Mg4NNi3 (P4/mmm) by ML-DFT (r2SCAN) -> ⟨ε_2^inter⟩ (800–2500 nm) 27